Task: estimate the ML-r²SCAN result for tetragonal BaLaCu2V2N2 (No. 99).
Answer: net spin moment 0.00 μB/atom

Task: estimate the ML-r²SCAN result for cubic Hf24In9Fe7Co5 (No. 221).
Answer: net spin moment 0.00 μB/atom